Learned estimates of DFT results for real and hypothetical materials (not calculations):

- AlAs0.1875Sb0.8125/CdSe on InP(001): ML-HSE06 with spin–orbit coupling (remark: this method failed a lab check) hole barrier from the first layer into the second 1.2 eV
- In0.0625Al0.0625Ga0.875As/ZnSe heterostructure (substrate: GaAs(001)): ML-HSE06 with spin–orbit coupling (remark: this method failed a lab check) hole barrier from the first layer into the second 0.9 eV
- GaAs0.5Sb0.5/Al0.0625Ga0.9375As0.5P0.5 on In0.125Al0.875As(001): ML-HSE06 with spin–orbit coupling (remark: this method failed a lab check) hole barrier from the first layer into the second 0.7 eV
- GaAsSb (Sb fraction 0.3125)/AlGaAs (Al fraction 0.3125) heterostructure (substrate: GaAs(001)): ML-HSE06 with spin–orbit coupling (remark: this method failed a lab check) hole barrier from the first layer into the second 0.7 eV
- InGaAs (In fraction 0.4375)/InAs heterostructure (substrate: InP(110)): ML-HSE06 with spin–orbit coupling (remark: this method failed a lab check) hole barrier from the first layer into the second -0.2 eV
- In0.0625Al0.4375Ga0.5N/InGaN (In fraction 0.25) heterostructure (substrate: ZnO(0001)): ML-HSE06 with spin–orbit coupling (remark: this method failed a lab check) hole barrier from the first layer into the second -0.4 eV
- InGaAs (In fraction 0.875)/ZnCdSe (Zn fraction 0.4375) heterostructure (substrate: Hg0.1875Mg0.8125Se(110)): ML-HSE06 with spin–orbit coupling (remark: this method failed a lab check) hole barrier from the first layer into the second 0.9 eV
- InGaAs (In fraction 0.9375)/In0.875Al0.125As0.75Sb0.25 heterostructure (substrate: In0.1875Al0.8125Sb(001)): ML-HSE06 with spin–orbit coupling (remark: this method failed a lab check) hole barrier from the first layer into the second -0.1 eV